Crystal, Symmetry, Method, Hole effective mass [mₑ]
Ca3Ag2Cl8, C2/m, ML-r2SCAN+rVV10, 7.4